Machine-learning estimates, not calculations

{"formula": "4H-SiC", "sg": "P63mc", "case": "vacancy of C next to interstitial Fe", "xc": "surrogate DFT-HSE06", "binding energy (positive if they attract) (v_C(0) + Fe_i(0) → v_C–Fe_i(0)) [eV]": 2.86}